Estimates only: a machine-learned model predicted what each named method would give, and no value below is a calculation or measurement. Some random noise has been added.

Applied to the P_W substitutional defect and Cl substituting for Se side by side in monolayer WSe2, ML-predicted HSE06 gives the association energy (energy released on pairing, with all species neutral) as about 2.6 eV.
Within ML-predicted HSE06, the defect binding energy (pair and separate parts all uncharged, positive means bound) for a vacant O site in the first coordination shell of the Ni_Hf substitutional defect in polar orthorhombic HfO2 comes to 5.10 eV.
Result for the first-neighbour pair formed by an interstitial Co atom and the Zr-on-Be substitution in BeO (remark: all defects neutral), ML-predicted HSE06 level, binding energy: about 0.3 eV.
In ML-predicted HSE06, the binding energy (energy released when two neutral defects form a neutral pair) associated with interstitial C and an interstitial Cl atom on neighbouring sites in rutile TiO2 is about 0.6 eV.
Density functional theory with ML-predicted HSE06 puts the pair binding strength (energy by which the neutral pair lies below its separate neutral constituents) for In on the W sublattice and the Se vacancy side by side in bulk 2H-WSe2 at 1.36 eV.
In the ML-predicted HSE06 description of the P-on-Si substitution and an interstitial Ti atom in adjacent positions in the hafnon, HfSiO4 lattice, the pair binding energy (energy of the isolated neutral defects minus that of the neutral pair) is 0.71 eV.
The ML-predicted HSE06 result for the neutral complex binding energy of an extra N atom between lattice sites directly beside the vanadium interstitial in α-quartz SiO2 is 6.2 eV.
Based on ML-predicted HSE06, the defect binding energy (pair and separate parts all uncharged, positive means bound) for the first-neighbour pair formed by an interstitial Cr atom and the Ti_i defect in AlAs is estimated at 1.1 eV.
For the nearest-neighbour pair of the Al monovacancy and Ba substituting for La in LaAlO3 (R-3c), the binding energy (cost of moving the two defects far apart, all species neutral) expected from ML-predicted HSE06 is -0.93 eV.
For a system consisting of the nearest-neighbour configuration of an interstitial Ti atom and the Au_i defect in bulk hexagonal BN (remark: all defects neutral), the ML-predicted HSE06 defect-pair binding energy is 2.7 eV.
For reference, the ML-predicted HSE06 neutral-pair binding energy for the Te_O substitutional defect as a nearest neighbour of Ru at a site normally held by Al in α-Al2O3 is about 2.1 eV.
Question: For a single C interstitial and Sc substituting for Ga on neighbouring sites in GaP (F-43m), what is the association energy (energy released on pairing, with all species neutral) in ML-predicted HSE06? Answer: 1.26 eV.
